Estimates from a network trained on simulations for possibly hypothetical materials

Calculations on rhombohedral Nb2V16FeRu3 (R-3) with ML-DFT-PBEsol yield a resistivity ρ at 300 K of 26.1 μΩ·cm.
With ML-DFT-r2SCAN, we obtain for a (100)-oriented cubic Rb3VS4 surface (I-43m) an E_vac − E_VBM of 4.84 eV.
With ML-DFT-HSE06, we obtain for Cs3ThPa2Se6 (C2/m) an estimated Eg of 0.00 eV.
Calculations on cubic LaPt2(111)/rhombohedral InF3(0001) with ML-r2SCAN+rVV10 with HSE06 band edges (remark: this method failed a lab check) yield an n-type Schottky barrier height of -0.01 eV.
Calculations on orthorhombic Sn4BiSb12Te8 (Immm) with ML-r2SCAN+rVV10 yield a compression modulus of 48.1 GPa.
With ML-DFT-r2SCAN, we obtain for Pt2Ge on InP(110) an interface energy per unit area of 0.28 J m-2.
With ML-DFT-r2SCAN, we obtain for the (10-12) surface of Rh5Sn4 (P63/mcm) a WF of 4.51 eV.
With ML-DFT-r2SCAN, we obtain for amorphous La71Sr15Hf14 oxide (remark: a learned potential made the glass) a DC dielectric constant of 23.8.